Estimates from a network trained on simulations for known or invented materials

With ML-r2SCAN, we obtain for Sn4WSc (space group I4/mcm) an elastic constant C11 of 157 GPa.
Calculations on SnCdLi2F8 (space group P1) with ML-r2SCAN yield an elastic constant C11 of 88 GPa.
Calculations on Y3Si7Mo4Os3 (space group Im-3m) with ML-r2SCAN yield an elastic constant C11 of 325 GPa.
Calculations on LaPd3In2 (space group P6/mmm) with ML-r2SCAN yield an elastic constant C11 of 153 GPa.
With ML-r2SCAN+rVV10, we obtain for Al2ZnTe2Se2 (space group C2) an elastic constant C11 of 66 GPa.
Calculations on RhNi4Ca2Sb3 (space group P-4m2) with ML-r2SCAN yield an elastic constant C11 of 138 GPa.
With ML-r2SCAN, we obtain for Zr3Ca3Rb2O10 (space group C2/c) an elastic constant C11 of 180 GPa.
With ML-r2SCAN, we obtain for KSn2As3O12 (space group R-3c) an elastic constant C11 of 165 GPa.
Calculations on VTiGe2As2 (space group Pmmn) with ML-r2SCAN yield an elastic constant C11 of 248 GPa.
Calculations on HgRb2S2 (space group Ibam) with ML-r2SCAN+rVV10 yield an elastic constant C11 of 37 GPa.
With ML-r2SCAN, we obtain for NbAuAgTa (space group Pmmm) an elastic constant C11 of 219 GPa.
Calculations on Sn8ZnV4Mg3O32 (space group P1) with ML-r2SCAN+U yield an elastic constant C11 of 194 GPa.
Calculations on TbHf3B8 (space group P6/mmm) with ML-r2SCAN yield an elastic constant C11 of 551 GPa.
With ML-r2SCAN, we obtain for Mn4CuMg (space group Cmcm) an elastic constant C11 of 127 GPa.
Calculations on BaCoP2O8 (space group R-3) with ML-r2SCAN+U yield an elastic constant C11 of 168 GPa.
Calculations on InCu2Sr2 (space group Cc) with ML-r2SCAN yield an elastic constant C11 of 59 GPa.